# Properties predicted by machine learning (not first-principles results)

1. La17Se24 (space group I-4, no. 82), (100) surface: ML-r2SCAN+rVV10 E_vac − E_F 3.0 eV
2. BaSr2Pt (space group Cmcm, no. 63), (112) surface: ML-r2SCAN+rVV10 specific surface energy 0.5 J m-2
3. Al0.0625Ga0.9375As–GaAs0.6875P0.3125 heterointerface on GaAs(001): ML-HSE06 with spin–orbit coupling (remark: this method failed a lab check) valence band offset of the first layer with respect to the second layer 0.1 eV
4. NiPd11Tl4H3 (space group Pmmm, no. 47), (010) surface: ML-r²SCAN specific surface energy 1.1 J m-2
5. Ba2BSbO6 (space group Fm-3m, no. 225): ML-r²SCAN (remark: without LO-TO splitting) highest phonon wavenumber at q = 0 (without LO–TO splitting) 960 cm^-1
6. Chevrel LiMo6S8, (11-20) surface: ML-r²SCAN E_vac − E_F 5.4 eV
7. Y6TiPbO12 (space group Imma), neutral O vacancy, O-rich: ML-r²SCAN formation enthalpy 5.4 eV
8. V in Pd at 850 K: ML-r²SCAN intergranular segregation free energy -0.1 eV
9. Sm4Zr2Bi2Pb2O17 (space group Cm, no. 8): ML-r²SCAN (remark: 4f levels left out) predicted VBM–CBM gap 1.9 eV
10. Sr2Fe2Ge2C (space group C2/m, no. 12), (100) surface: ML-r²SCAN E_vac − E_F 2.8 eV
11. amorphous Sn60In19Si17Zr4 oxide: ML-r2SCAN with HSE06's shift (remark: a learned potential made the glass; this method failed a lab check) predicted Tauc gap 2.7 eV
12. MgIn9Ga2 (space group P4/mmm, no. 123): ML-r²SCAN B_0 43 GPa
13. ZrH on InGaP2(001): ML-r²SCAN interfacial energy σ -1.0 J m-2
14. Bi2Hf3(PO4)6 (space group R3, no. 146): ML-r²SCAN conduction-band effective mass 3 m₀
15. CdS0.6875Se0.3125/In0.875Al0.125As0.3125P0.6875 on GaAs(110): ML-HSE06 with spin–orbit coupling (remark: this method failed a lab check) conduction band offset of the second layer with respect to the first layer 0.4 eV
16. W3Ta on amorphous SiO2: ML-r²SCAN (remark: a learned potential made the glass; this method failed a lab check) EWF 4.1 eV
17. CaSiO3 (calcium metasilicate) (space group R-3, no. 148): ML-r2SCAN+rVV10 isotopically pure average lattice thermal conductivity at 300 K (r2SCAN, BTE) 12 W m⁻¹ K⁻¹
18. BaAcAlSe4 (space group P21/m, no. 11): ML-r2SCAN+rVV10 shear elastic modulus 18 GPa
19. La2Mn2O3Se2 (space group I4/mmm): ML-r²SCAN conduction-band effective mass 1.3 m₀
20. double perovskite Ba2CaMoO6: ML-r²SCAN (remark: without LO-TO splitting) highest phonon wavenumber at q = 0 (without LO–TO splitting) 811 cm^-1
21. Sc12In8Ga3SnPd12 (space group Amm2, no. 38): ML-r²SCAN predicted VBM–CBM gap 0.0 eV
22. Ti0.8Pr0.2O1.9 gate dielectric on InGaAs2: ML-r2SCAN with hybrid band edges (remark: a learned potential made the glass; this method failed a lab check; 4f levels left out) conduction band offset (CBO, barrier for electrons) 1.7 eV
23. Co2La3O3 (space group Pmn21, no. 31), (010) surface: ML-r2SCAN+rVV10 specific surface energy 1.0 J m-2
24. In0.5Ga0.5Sb–AlAs0.875Sb0.125 heterointerface on In0.3125Al0.6875P(001): ML-HSE06 with spin–orbit coupling (remark: this method failed a lab check) valence band offset of the first layer with respect to the second layer 1.6 eV
25. Rb3(CO3)F (space group R-3c, no. 167), (10-14) surface, from the bulk band edges: ML-HSE06 IP 4.5 eV
26. LaSi/ZnO(000-1) interface: ML-r2SCAN with HSE06 band edges (remark: this method failed a lab check) electron injection barrier -0.1 eV
27. CaPtF6 (calcium hexafluoroplatinate) (space group R-3, no. 148): ML-r2SCANh static dielectric constant 4.6
28. SmPdZn (space group P-62m, no. 189): ML-r²SCAN ω_p 3.7 eV
29. La3CuGeS7 (space group P63, no. 173), La hopping between interstitial positions, ion charge: 2, path: the easiest: ML-r2SCAN+rVV10 on a learned potential's paths migration energy ΔE_m 1.3 eV
30. HfNi2Ga/AlN(10-10) interface: ML-r2SCAN with HSE06 band edges (remark: this method failed a lab check) electron injection barrier 2.6 eV
31. non-crystalline Si0.6Li0.4O1.4: ML-r²SCAN (remark: a learned potential made the glass) static dielectric constant ε_0 5.6
32. K2MoO4 (potassium molybdate) (space group Fddd, no. 70), (010) surface: ML-r²SCAN IP 6.7 eV